Calculated results with some random noise added

ZnGaInO4 (space group #10), vacancy–silicon defect pair (V_In–Si_Ga), an ordered alloy
functional: approximate DFT-HSE06
remark: Si_Ga–v_In(+1) can rearrange into a lower defect; the host may rearrange around Si_Ga–v_In(+1); Si_Ga–v_In can rearrange into a lower defect
(+/−) thermodynamic transition level above the valence band edge: 1.08 eV

HfO2 (space group #29), yttrium on the hafnium site
functional: approximate DFT-HSE06
(0/−) thermodynamic transition level above the valence band edge: 0.66 eV

monoclinic ZrO2 (space group #14), titanium–carbon defect pair (Ti_Zr–C_O)
functional: approximate DFT-HSE06
remark: the host may rearrange around C_O–Ti_Zr(+6); C_O–Ti_Zr(+6) may not be converged
(6+/4+) thermodynamic transition level above the valence band edge: 1.93 eV

zincblende SiGe, vacancy–phosphorus defect pair (V_Si–P_Si), an ordered alloy
functional: approximate DFT-HSE06
remark: P_Si–v_Si(+1) can rearrange into a lower defect; P_Si–v_Si can rearrange into a lower defect; at or just beyond a band edge in HSE06
(2+/+) thermodynamic transition level above the valence band edge: -0.19 eV